# Approximate values from a learned model (not first-principles results)

Formula, Symmetry, Functional, Interband ε2 (2 eV)
N₃NiB₇, Cmcm, ML-r²SCAN, 8.4
MgIrPtAl, F-43m, ML-r²SCAN, 15.5
Sr₇CuPIr, Immm, ML-r2SCAN+rVV10, 7.7
LaMgTa₂O₇, Cmcm, ML-r²SCAN, 0.629
MnOs2Zn, P4/mmm, ML-r²SCAN, 31.0
Al9Ga2Co4, P42/mcm, ML-r²SCAN, 21.8
Sr₂MnGaFeNiRh₂, I-4m2, ML-r²SCAN, 17.0
TaBi₂Sb₃O, R3m, ML-r²SCAN, 20.6
SrPd3Po, Imma, ML-r²SCAN, 16.4
Y₂SiS, R3m, ML-r²SCAN, 11.4
SrPd2Ti4, P42/mnm, ML-r²SCAN, 20.4
Ca₈PdAl₂, Imm2, ML-r²SCAN, 11.4
SeMgSi, Cmcm, ML-r²SCAN, 1.93
HfRe₂Bi, C2, ML-r²SCAN, 22.3
AgInPa₂, R3m, ML-r²SCAN, 26.0
Ba₂Mn₅Ge₃, Ibam, ML-r²SCAN, 14.5